Surrogate-model predictions

| crystal | symmetry | system | theory | result |
|---|---|---|---|---|
| monoclinic HfO2 | P21/c | vacancy of Hf next to interstitial Na | ML-estimated HSE06 | binding energy E_b ((Va(Hf)-Na(i))[+] formed from Va(Hf)[0] + Na(i)[+], positive means attraction) 1.93 eV |
| 4H-silicon carbide | P63mc, #186 | F(Si)–Sn(C) complex | ML-predicted HSE06 | binding energy E_b ((F(Si)-Sn(C))[2+] formed from F(Si)[2+] + Sn(C)[0], positive means attraction) 2.52 eV |
| bixbyite indium oxide | Ia-3, #206 | Ca(In)–Ta(In) complex | ML-HSE06 | binding energy E_b (neutral defects, positive means attraction) 2.98 eV |
| ordered Hf0.5Zr0.5O2 | Pc, #7 | Se(O)–Zn(Hf) complex, an ordered alloy | ML-predicted HSE06 | binding energy E_b (neutral defects, positive means attraction) 3.58 eV |
| IGZO | P2/m, #10 | Al(Ga)–Be(i) complex, an ordered alloy | surrogate HSE06 | binding energy E_b (Fermi energy at mid-gap, positive means attraction) 0.06 eV |
| germanium-I | - | Sn(Ge)–F(i) complex | surrogate HSE06 | binding energy E_b ((Sn(Ge)-F(i))[+] formed from Sn(Ge)[0] + F(i)[+], positive means attraction) -0.02 eV |
| magnesium oxide | Fm-3m, #225 | Na(Mg)–P(O) complex | ML-estimated HSE06 | binding energy E_b ((Na(Mg)-P(O))[0] formed from Na(Mg)[-] + P(O)[+], positive means attraction) 0.68 eV |
| α-quartz silica | P3221, #154 | Hf(Si)–Nb(Si) complex | ML-HSE06 | binding energy E_b ((Hf(Si)-Nb(Si))[+] formed from Hf(Si)[0] + Nb(Si)[+], positive means attraction) 0.13 eV |
| zinc-blende ZnS | F-43m, #216 | F(S)–Co(i) complex | estimated HSE06 | binding energy E_b (neutral defects, positive means attraction) 2.08 eV |
| corundum (alumina) | - | Be(Al)–Zn(Al) complex | ML-estimated HSE06 | binding energy E_b (neutral defects, positive means attraction) 0.56 eV |
| zircon-type hafnium silicate | - | La(Hf)–Mg(Si) complex | ML-predicted HSE06 | binding energy E_b ((La(Hf)-Mg(Si))[2-] formed from La(Hf)[-] + Mg(Si)[-], positive means attraction) -0.12 eV |
| diamond cubic Si | Fd-3m | Mg on Si's site next to interstitial Cu | estimated HSE06 | binding energy E_b (Fermi energy at the valence band edge, positive means attraction) 0.82 eV |
| monoclinic zirconia | P21/c, #14 | Va(Zr)–Mn(i) complex | surrogate HSE06 | binding energy E_b (neutral defects, positive means attraction) 7.11 eV |
| rhombohedral perovskite lanthanum aluminate | - | Sr(La)–Cu(i) complex | ML-estimated HSE06 | binding energy E_b (neutral defects, positive means attraction) 5.25 eV |
| wurtzite GaN | P63mc | vacancy of Ga next to interstitial Be | ML-predicted HSE06 | binding energy E_b ((Va(Ga)-Be(i))[+] formed from Va(Ga)[-] + Be(i)[2+], positive means attraction) 3.5 eV |
| ZB indium phosphide | - | B(In)–Ni(i) complex | ML-HSE06 | binding energy E_b (Fermi energy at mid-gap, positive means attraction) 0.27 eV |